GeTe(011̄1) (P3̄m1) by an ML model of the study of adsorption in HSE06+D4 (starting from r2SCAN's structures) -> ΔE_Cl* (HSE06+D4) -0.21 eV
Sm₃ZnGe₄As₂Ru₆(100) (Pnma) by an ML model of the study of adsorption in HSE06 (starting from r2SCAN+rVV10's structures) -> CO adsorption energy (HSE06) -2.35 eV
Pt2TeS2 (C2/m), (100) surface by an ML model of the study of adsorption in HSE06+D4 (starting from r2SCAN's structures) -> energy of adsorption of CO from the D4-corrected HSE06 hybrid functional -0.45 eV
MnAlB₄(110) (Pbam) by an ML model of the study of adsorption in HSE06+D4 (starting from r2SCAN's structures) -> energy of adsorption of CO from the D4-corrected HSE06 hybrid functional -1.58 eV